Machine-learning estimates, not calculations

At the ML-estimated r2SCAN+rVV10 level, the Pa-3 copper disulfide (100)/Cmc2$_1$ Bi$_2$GeO$_5$(110) interface (remark: this method failed a lab check: work of separation) shows a work of separation of 0.32 J/m².

At the ML-estimated r2SCAN+rVV10 level, the Pnma SrGd$_2$O$_4$(001)/F-43m beryllium sulfide (110) interface shows a work of separation of 1.16 J/m².